Calculated results with some random noise added

A complex of nitrogen replacing oxygen and a copper interstitial defect in monoclinic HfO2 was studied in approximate HSE06 hybrid DFT (remark: N_O–Cu_i(+5) may not be converged), where its (+5/+4) level relative to the valence band maximum equals 0.35 eV. Ca on Al's site next to Ge on Al's site in wurtzite AlN [P63mc] was studied in approximate HSE06 hybrid DFT, where its complex binding energy (energy cost of separating the pair) for (Ca_{Al}-Ge_{Al})^-2 formed from Ca_{Al}^-1 + Ge_{Al}^-1 equals -0.32 eV. A complex of gallium replacing zirconium and hafnium replacing zirconium in baddeleyite (ZrO2) was studied in approximate HSE06 hybrid DFT, where its complex binding energy (energy cost of separating the pair) for neutral pair from neutral constituents equals -0.07 eV. Within approximate r2SCAN meta-GGA, diffusion of interstitial iron in θ-Al2O3 (+1 charge state, unpaired electrons: 3) is found to have a migration energy (E_m) parallel to [0 1 0] of 0.83 eV. Within approximate HSE06 hybrid DFT, a complex of magnesium replacing silicon and a vacancy on the carbon sublattice in 4H-SiC [P6_3mc, no. 186] is found to have a (0/−1) level relative to the valence band maximum of 2.47 eV. A complex of germanium on a lattice site and platinum on a lattice site in diamond cubic Si was studied in approximate HSE06 hybrid DFT, where its complex binding energy (energy cost of separating the pair) for Fermi level at the conduction band minimum equals -0.44 eV. Within approximate HSE06 hybrid DFT, a complex of arsenic replacing nitrogen and a fluorine interstitial defect in wurtzite GaN (remark: As_N–F_i can rearrange into a lower defect; the host may rearrange around As_N–F_i(+3); F_i can rearrange into a lower defect) is found to have a complex binding energy (energy cost of separating the pair) for (As_{N}-F_{i})^+3 formed from As_{N}^+1 + F_{i}^+1 + h⁺ of 2.62 eV. Within approximate r2SCAN meta-GGA, diffusion of interstitial chlorine in zircon-type HfSiO4 (+1 charge state) (remark: The lowest form's or the saddle's largest moves, in the smaller cell and then in HSE06, add up to over 0.8 Å, so HSE06's value is less sure) is found to have a migration energy (E_m) parallel to [0 0 1] of 0.65 eV.